Estimated by a model fitted to DFT

crystal, method, remark, result
kagome CoSn(0001)/orthorhombic Ba2PdF6(100), ML-estimated r2SCAN+rVV10, this method failed a lab check: work of separation, separation work 0.8 J m-2
tetragonal Zr3Te(110)/A15 Nb3Te(100), ML-estimated r2SCAN+rVV10, -, separation work 3.6 J m-2
tetragonal copper dialuminide (101)/tetragonal rubidium tetrafluoroaluminate (100), ML-estimated r2SCAN+rVV10, this method failed a lab check: work of separation, separation work 0.5 J m-2
fcc cobalt(111)/brownmillerite barium indate (100), ML-estimated r2SCAN+rVV10, this method failed a lab check: work of separation, separation work 2.2 J m-2
cubic germanium(110)/orthorhombic scandium(III) telluride (001), ML-estimated r2SCAN+rVV10, -, separation work 1.1 J m-2
hexagonal pentatitanium trisilicide (0001)/tetragonal titanium trialuminide (001), ML-estimated r2SCAN+rVV10, -, separation work 3.4 J m-2
Fm-3m AgBr(100) on Fdd2 PtF4(100), ML-estimated r2SCAN+rVV10, -, separation work 0.9 J m-2
cubic SrHg(111)/cubic iridium(111), ML-estimated r2SCAN+rVV10, -, separation work 2.7 J m-2
rock-salt terbium monotelluride (100)/orthorhombic platinum silicide (100), ML-estimated r2SCAN+rVV10, -, separation work 1.8 J m-2
cubic LaMg(110)/tetragonal Mn3Ga(001), ML-estimated r2SCAN+rVV10, -, separation work 2.2 J m-2
tetragonal titanium hydride (112)/anti-ThCr2Si2-type La2BiO2(103), ML-estimated r2SCAN+rVV10, -, separation work 1.6 J m-2
Al3Sc(111) on Ta-ended TaN(10−12) (tungsten carbide structure), ML-estimated r2SCAN+rVV10, "this method has passed no lab check, and failed one on pairs that react", ideal work of separation (W_sep) 3.1 J m-2
α-V3S(101)/α-B6O(10-11), ML-estimated r2SCAN+rVV10, this method failed a lab check: work of separation, separation work 3.3 J m-2
monoclinic tantalum diantimonide (10-1)/tetragonal pentatungsten trisilicide (110), ML-estimated r2SCAN+rVV10, -, separation work 2 J m-2
Heusler Co2FeGa(100)/cubic Co2MnSi(110), ML-estimated r2SCAN+rVV10, -, separation work 4.4 J m-2
rhombohedral bismuth(0001)/cubic silicon(111), ML-estimated r2SCAN+rVV10, this method failed a lab check: work of separation, separation work 1.1 J m-2
lanthanum(001) on top of lithium fluoride (001), ML-estimated r2SCAN+rVV10, this method failed a lab check: a work of adhesion's change between two substrates, ideal work of separation (W_sep) 0.3 J m-2
cubic lanthanum tristannide (110)/cubic osmium monosilicide (110), ML-estimated r2SCAN+rVV10, this method failed a lab check: work of separation, separation work 2.7 J m-2
monoclinic molybdenum dioxide (10-1)/orthorhombic SrCaSi(001), ML-estimated r2SCAN+rVV10, this method failed a lab check: work of separation, separation work 2 J m-2
Pm-3m Ti3AlC(100) on P-6m2 TaN(10-10), ML-estimated r2SCAN+rVV10, -, separation work 4.2 J m-2
fcc lead(100)/hexagonal tungsten carbide (10-10), ML-estimated r2SCAN+rVV10, -, separation work 1.6 J m-2
R-3m PdCoO2(01-15) on P3221 SiO2(01-11), ML-estimated r2SCAN+rVV10, this method failed a lab check: work of separation, separation work 1.4 J m-2
orthorhombic IrGe(001)/orthorhombic rubidium pentasulfide (001), ML-estimated r2SCAN+rVV10, this method failed a lab check: work of separation, separation work 0.9 J m-2
C15 HfMo2(100)/cubic lutetium monosulfide (100), ML-estimated r2SCAN+rVV10, -, separation work 2.8 J m-2
tetragonal NbPd3(001)/tetragonal BaZrN2(001), ML-estimated r2SCAN+rVV10, this method failed a lab check: work of separation, separation work 1.5 J m-2
P-4m2 AlInAs2(100) [zincblende (110)] on Pbcn Rh2S3(010), ML-estimated r2SCAN+rVV10, -, separation work 1.6 J m-2
cubic LuMg(110)/cubic hafnium carbide (100), ML-estimated r2SCAN+rVV10, -, separation work 2.3 J m-2
orthorhombic Cu2SnTe3(010)/orthorhombic dicalcium silicide (100), ML-estimated r2SCAN+rVV10, this method failed a lab check: work of separation, separation work 1.4 J m-2
CuAu(101) on top of rutile-type titanium dioxide (100), ML-estimated r2SCAN+rVV10, this method failed a lab check: a work of adhesion's change between two substrates, ideal work of separation (W_sep) 0.7 J m-2
Fd-3m SrPd2(110) on Fd-3m La2Zr2O7(110), ML-estimated r2SCAN+rVV10, this method failed a lab check: work of separation, separation work 1.1 J m-2
C15 MgCu2(100)/cubic ruthenium aluminide (100), ML-estimated r2SCAN+rVV10, -, separation work 4 J m-2
fcc palladium(111)/antifluorite diiridium phosphide (110), ML-estimated r2SCAN+rVV10, -, separation work 3.7 J m-2